# Values estimated by a neural network for possibly hypothetical materials (not simulated directly)

ML-r²SCAN gives a neutral vacant vanadium site in Pt2V3 in No. 164 (V-rich) an energy of formation with atoms fixed at their unrelaxed positions of 2.6 eV.